1. TaReOs (I4mm): ML-r²SCAN shear modulus 138 GPa
2. MnScO3 (Cc): ML-r²SCAN static dielectric constant 20.6
3. Cc Cu2GeS3(010) on Fd-3m Si(110), fit 4: ML-r²SCAN+rVV10 with HSE06 band edges valence offset (film less substrate) 0.02 eV
4. Ca2Mg3Si4 (C2/m): ML-GGA-PBEsol shear modulus 35.3 GPa
5. CaPd3As (Imma): ML-r²SCAN plasma frequency 3.34 eV
6. Y6IrPd3Pt2S3 (I4/mmm): ML-HSE06 predicted band gap 0.00 eV
7. P63mc ZnO(0001)A with a P6322 Ni3N(11-21) overlayer, fit 2: ML-r²SCAN+rVV10 (remark: this method failed a lab check) work of separation 2.33 J/m²
8. Gd2SrO6(120) (P212121): ML-r²SCAN adsorption energy of F by r2SCAN -0.49 eV
9. EuHfF7 (P21/m): ML-r²SCAN+rVV10 electron effective mass 34 electron masses
10. CoSi2 on diamond(001): ML-r²SCAN interface energy 3.83 J/m²
11. Pd2Ge on AlSb(110): ML-r²SCAN interface energy 0.31 J/m²
12. monolayer GaSe on As(0001): ML-r²SCAN+rVV10 with HSE06 band edges (remark: this method failed a lab check) electron barrier 0.97 eV
13. Pnma NiGe(001) with a Fm-3m ThP(100) overlayer: ML-r²SCAN+rVV10 (remark: this method failed a lab check) work of separation 1.87 J/m²
14. ML PbI2 on a Pd(100) electrode: ML-r²SCAN+rVV10 with HSE06 band edges (remark: this method failed a lab check) electron barrier 1.00 eV
15. Ti3Ni12Ga (P-6m2), (0001) surface: ML-r²SCAN+rVV10 work function 5.01 eV
16. largely disordered Re3Cr–Al2O3 interface: ML-r²SCAN (remark: a learned potential made the glass) unrelaxed work of separation 2.45 J/m²
17. RbNbOCl4 (C2), rubidium-on-niobium antisite defect (RbNb), defect formation energy minimized over growth conditions: ML-r²SCAN with HSE06 band edges (remark: further charges may be stable) formation energy with Fermi level in mid gap 4.57 eV
18. KAg2NbSe4 (Ama2), Nb on Ag's site: ML-r²SCAN+rVV10 with HSE06 band edges (remark: further charges may be stable) transition level above valence band (0/-1) 1.89 eV
19. BaSr2MgSi2O8 (P-3m1), substitutional actinium on the strontium site (AcSr): ML-HSE06 (remark: further charges may be stable) transition level above valence band (0/-1) 6.38 eV
20. CsDyCdSe3 (Cmcm), neutral selenium vacancy defect (VSe), Se-rich conditions: ML-r²SCAN+rVV10 formation energy 2.76 eV
21. SrHfMnRuO6 (P21): ML-HSE06 predicted band gap 1.73 eV
22. interface between LaSe and Ge(111): ML-r²SCAN with HSE06 band edges (remark: this method failed a lab check) electron barrier 0.59 eV
23. Mg3TeSe2 (Immm): ML-r²SCAN+rVV10 bulk modulus 62 GPa
24. AlAs1−xPx (x = 0.1875)/Al0.875Ga0.125As0.4375P0.5625 heterojunction, (110) orientation, at the in-plane lattice constant of GaAs: ML-HSE06 with spin–orbit coupling (remark: this method failed a lab check) hole barrier from the first layer into the second 0.05 eV